# Learned estimates of DFT results (not first-principles results)

ML-HSE06 with spin–orbit coupling gives the AlSb–Al0.4375Ga0.5625As0.125Sb0.875 heterointerface (substrate: GaSb(001)) (remark: this method failed a lab check) a VBM of the first layer relative to the second layer of -0.21 eV. ML-HSE06 with spin–orbit coupling predicts that In0.25Al0.75Sb/In0.8125Al0.1875As0.75P0.25 on GaSb(001) (remark: this method failed a lab check) has a VBM of the first layer relative to the second layer of 0.47 eV. ML-HSE06 with spin–orbit coupling gives the Al0.625Ga0.375As0.625P0.375–CdMgS (31.25% Cd) heterointerface (substrate: GaAs(110)) (remark: this method failed a lab check) a VBM of the first layer relative to the second layer of 1.86 eV. ML-HSE06 with spin–orbit coupling gives the In0.125Ga0.875As0.4375P0.5625–Al0.5Ga0.5As0.625Sb0.375 heterointerface (substrate: GaAs(110)) (remark: this method failed a lab check) a VBM of the first layer relative to the second layer of -0.57 eV. ML-HSE06 with spin–orbit coupling gives the InGaSb (6.25% In)–InAlSb (12.5% In) heterointerface (substrate: GaSb(110)) (remark: this method failed a lab check) a VBM of the first layer relative to the second layer of 0.33 eV. ML-HSE06 with spin–orbit coupling gives the Zn0.0625Cd0.4375Mg0.5Se–MgSeTe (37.5% Te) heterointerface (substrate: GaAs(110)) (remark: this method failed a lab check) a VBM of the first layer relative to the second layer of -0.47 eV. ML-HSE06 with spin–orbit coupling predicts that the GaSb–In0.625Ga0.375As0.8125Sb0.1875 heterointerface (substrate: InAs(001)) (remark: this method failed a lab check) has a VBM of the first layer relative to the second layer of 0.36 eV. ML-HSE06 with spin–orbit coupling gives the GaAs–In0.4375Al0.0625Ga0.5P heterointerface (substrate: AlAs(001)) (remark: this method failed a lab check) a VBM of the first layer relative to the second layer of 0.49 eV. ML-HSE06 with spin–orbit coupling predicts that Zn0.0625Cd0.9375S0.75Se0.25/In0.0625Al0.9375As on InP(001) (remark: this method failed a lab check) has a VBM of the first layer relative to the second layer of -0.93 eV. ML-HSE06 with spin–orbit coupling predicts that the SiGe (90.625% Ge)–MgS heterointerface (substrate: GaAs(110)) (remark: this method failed a lab check) has a VBM of the first layer relative to the second layer of 2.54 eV. ML-HSE06 with spin–orbit coupling gives the InAs–InAlAs (68.75% In) heterointerface (substrate: GaAs0.125Sb0.875(001)) (remark: this method failed a lab check) a VBM of the first layer relative to the second layer of 0.11 eV. ML-HSE06 with spin–orbit coupling predicts that the SiGe (62.5% Ge)–Ge heterointerface (substrate: GaAs(110)) (remark: this method failed a lab check) has a VBM of the first layer relative to the second layer of -0.25 eV. ML-HSE06 with spin–orbit coupling gives ZnS0.1875Se0.25Te0.5625/GaSb on InP(001) (remark: this method failed a lab check) a VBM of the first layer relative to the second layer of -1.22 eV. ML-HSE06 with spin–orbit coupling gives the InN–AlGaN (50% Al) heterointerface (substrate: AlN(0001)) (remark: this method failed a lab check) a VBM of the first layer relative to the second layer of 1.28 eV. ML-HSE06 with spin–orbit coupling predicts that the GaAsSb (31.25% Sb)–InAlAs (43.75% In) heterointerface (substrate: GaAs(001)) (remark: this method failed a lab check) has a VBM of the first layer relative to the second layer of 0.64 eV. ML-HSE06 with spin–orbit coupling gives In0.8125Al0.1875As/In0.25Al0.75As0.1875Sb0.8125 on In0.875Ga0.125As(001) (remark: this method failed a lab check) a VBM of the first layer relative to the second layer of -0.44 eV. ML-HSE06 with spin–orbit coupling predicts that the In0.5Al0.125Ga0.375P–AlAs heterointerface (substrate: GaAs(001)) (remark: this method failed a lab check) has a VBM of the first layer relative to the second layer of 0.01 eV. ML-HSE06 with spin–orbit coupling predicts that the GaAsP (93.75% P)–GaP heterointerface (substrate: GaAs(001)) (remark: this method failed a lab check) has a VBM of the first layer relative to the second layer of 0.02 eV. ML-HSE06 with spin–orbit coupling predicts that GaAs0.125P0.875/AlAs0.625P0.375 on GaAs0.875P0.125(001) (remark: this method failed a lab check) has a VBM of the first layer relative to the second layer of 0.45 eV. ML-HSE06 with spin–orbit coupling predicts that the InAsP (56.25% P)–In0.5Ga0.5As0.75P0.25 heterointerface (substrate: InP(001)) (remark: this method failed a lab check) has a VBM of the first layer relative to the second layer of -0.11 eV. ML-HSE06 with spin–orbit coupling predicts that the ZnCdSe (50% Zn)–MgS0.5Se0.375Te0.125 heterointerface (substrate: InP(001)) (remark: this method failed a lab check) has a VBM of the first layer relative to the second layer of 0.50 eV. ML-HSE06 with spin–orbit coupling gives In0.625Ga0.375As0.5625P0.4375/In0.25Al0.75As0.75Sb0.25 on GaAs0.5Sb0.5(001) (remark: this method failed a lab check) a VBM of the first layer relative to the second layer of -0.07 eV. ML-HSE06 with spin–orbit coupling gives GaAs/AlAs0.25Sb0.75 on GaSb(001) (remark: this method failed a lab check) a VBM of the first layer relative to the second layer of 0.27 eV. ML-HSE06 with spin–orbit coupling gives the In0.1875Al0.6875Ga0.125N–In0.1875Al0.375Ga0.4375N heterointerface (substrate: Al0.625Ga0.375N(0001)) (remark: this method failed a lab check) a VBM of the first layer relative to the second layer of -0.24 eV.